Estimated by a model fitted to DFT

When a single Sc atom replacing Al and Mn occupying one Al site side by side in wurtzite AlN is calculated with ML-HSE06, the binding energy (positive if they attract) (between neutral defects) is 0.12 eV.

When Co migration by the interstitial mechanism in SiC (F-43m) (3C, charge 0) is calculated with estimated r2SCAN, the migration barrier is 1.59 eV.

When the interstitial Cr atom in the +1 charge state in monoclinic ZrO2 is calculated with surrogate r2SCAN, the diffusion barrier is 2.7 eV.

We ran estimated HSE06 on N on F's site next to N on F's site in fluorite CaF2 (remark: shallow levels aren't counted) and found that its transition level above valence band (-1/-2) is 5.39 eV.

When the Be-on-Si substitution adjacent to the C_Si substitutional defect in beta-Si3N4 is calculated with ML-predicted HSE06 (remark: shallow levels aren't counted), the transition level above valence band (0/-1) is 1.08 eV.

When the nearest-neighbour configuration of a single N atom replacing O and substitutional Mo on the Si site in Si2N2O (Cmc21) is calculated with surrogate HSE06, the binding energy (attraction positive) for Mo_Si(0) + N_O(-1) → Mo_Si–N_O(-1) is 0.46 eV.

We ran surrogate HSE06 on Mg on the Si sublattice with an interstitial Cu atom as its nearest neighbour in α-quartz SiO2 (remark: shallow levels aren't counted) and found that its transition level for +1/0 relative to the VBM is 2.43 eV.

When the nearest-neighbour pair of Zn substituting for Ga and an extra Mn atom between lattice sites in wurtzite GaN (P63mc) is calculated with estimated HSE06, the binding energy when E_F lies at mid-gap is 1.6 eV.

When Te replacing an O atom beside a Re atom occupying a Hf site in monoclinic HfO2 is calculated with ML-predicted HSE06, the binding energy (positive if they attract) (Re_Hf(+1) + Te_O(0) → Re_Hf–Te_O(+1)) is 0.89 eV.

When the Ti_Mo substitutional defect with one Ta atom in place of a host Mo atom as its nearest neighbour in 2H-MoS2 (P63/mmc) is calculated with ML-HSE06, the binding energy evaluated at the valence band's top is -0.04 eV.

When substitutional Zr on the Al site as a nearest neighbour of an interstitial Ni atom in alpha-Al2O3 is calculated with estimated HSE06, the binding energy in the neutral charge state is 0.89 eV.

We ran ML-estimated HSE06 on the Na_Zr-Ti_Hf pair in HfZrO4 (Pc) (an ordered alloy) (remark: shallow levels aren't counted) and found that its ε(-3/-4) − E_V is 4.37 eV.